Cs3TlI4 [#65] by ML-r2SCAN + SOC → r2SCAN-calculated gap including spin-orbit effects 3.6 eV